Surrogate-model predictions for real and hypothetical materials.

Cu2KPSe4 (P2_13)
functional: ML-r2SCAN+rVV10
average electron effective mass: 1.27 m₀